{"formula": "monolayer PtSe2 on Td-WTe2", "xc": "ML-r²SCAN+rVV10 with HSE06 band edges", "remark": "this method failed a lab check", "n-type Schottky barrier [eV]": 0.7}
{"formula": "a-Ga–As–Se (37 at.% Ga, 42 at.% As and 21 at.% Se)", "xc": "ML-HSE06", "remark": "a learned potential made the glass", "estimated electronic gap not counting tail states [eV]": 2.0}
{"formula": "Fr2CuF6 (francium copper fluoride)", "sg": "P-1", "xc": "ML-HSE06", "total (electronic + ionic) dielectric constant": 6.1}
{"formula": "SrGeRuO6", "sg": "P-31c", "xc": "ML-HSE06", "high-frequency dielectric constant ε∞": 5.0}